1. MoPt$_2$Si$_3$ deposited on gallium antimonide (100): ML-r2SCAN specific interfacial energy 0.62 J/m²
2. half-Heusler yttrium platinum bismuth: ML-r2SCAN, quasi-harmonic to first order mean linear thermal expansion coefficient at 300 K from r2SCAN 10.4 ×10⁻⁶ K⁻¹
3. cubic cesium bromide (110) deposited on cubic lead sulfide (110): ML-r2SCAN+rVV10 (remark: this method failed a lab check) ideal work of separation (W$_{sep}$) 0.36 J/m²
4. palladium(100) contact to single-layer bismuth oxybromide: ML-r2SCAN+rVV10 energy per unit area to separate the interface into unrelaxed slabs 0.80 J/m²
5. CoCu3 (space group Pm-3m), (111) surface: ML-RPBE RPBE adsorption energy of CO -1.25 eV
6. hafnium dihydride deposited on silicon(110): ML-r2SCAN with HSE06 band edges (remark: this method failed a lab check) Schottky barrier Φ$_n$ 0.35 eV
7. CaTi2O5 (space group Pbam), Al on Ti's site: ML-r2SCAN with HSE06 band edges (remark: further charges may be stable) ε(0/-) − E$_v$ 1.05 eV
8. SrY2Ni9 (space group R3m): ML-r2SCAN predicted E$_{gap}$ 0.00 eV
9. MgTaMn$_4$ (space group F-43m), Mg and Mn on each other's sites, charge: 0: ML-r2SCAN energy cost of swapping two nearby atoms 0.79 eV
10. Co$_7$P$_7$Ir$_7$W (space group I-4m2): ML-r2SCAN plasma energy 2.47 eV
11. amorphous Zn87Y13 oxide: ML-r2SCAN+rVV10 (remark: a learned potential made the glass) formation energy E$_f$ -1.87 eV per atom
12. MgYSbO (space group P4/nmm): ML-HSE06 predicted E$_{gap}$ 0.89 eV
13. Ba$_{11}$B$_4$Te$_2$S$_{21}$ (space group C2/c): an ML model of an optimally tuned hybrid with spin-orbit coupling predicted E$_{gap}$ 3.01 eV
14. interface of barium titanate with barium zirconate on a (001) LaGaO$_3$ substrate: an ML model of a dielectric-dependent hybrid + SOC (remark: this method failed a lab check) conduction band step from the first layer to the second layer 1.36 eV
15. K$_2$Sn$_2$O$_3$ (space group Pmmn): ML-HSE06 electronic dielectric constant 3.82
16. HfPtAl$_2$ (space group Cmcm): ML-HSE06 predicted E$_{gap}$ 0.00 eV
17. Li$_2$Fe$_2$CoMo$_2$Cl$_{16}$ (space group R32): ML-r2SCAN+U+rVV10 valence-band hole effective mass 7.0 m_0
18. Sr$_3$WO$_6$ (tristrontium tungstate) (space group P2$_1$/c): ML-DD-RSH-CAM with spin-orbit coupling predicted E$_{gap}$ 5.97 eV
19. Sn$_2$ZrNi$_3$ (space group Cmmm): ML-r2SCAN plasma energy 3.62 eV
20. YCu5 on Si(001), with segregated Ir: ML-r2SCAN with HSE06 band edges (remark: this method failed a lab check) Schottky barrier Φ$_n$ 0.33 eV
21. GaAs0.1875Sb0.8125/Hg0.25Zn0.25Mg0.5Se on InP(001): ML-HSE06 + SOC (remark: this method failed a lab check) valence band step from the second layer to the first layer 1.69 eV
22. Zn$_4$Si$_5$Sb$_6$Te (space group P-43m): ML-r2SCAN predicted E$_{gap}$ 0.45 eV
23. rhombohedral thallium antimony telluride (0001)/tetragonal MgAs$_4$(100) heterojunction: ML-r2SCAN+rVV10 with HSE06 band edges valence band step from the substrate to the film 0.49 eV
24. interface of InGaAs (In fraction 0.6875) with Cd$_{0.5625}$Mg$_{0.4375}$S$_{0.5}$Se$_{0.5}$ on a (110) GaSb substrate: ML-HSE06 + SOC (remark: this method failed a lab check) valence band step from the second layer to the first layer 1.39 eV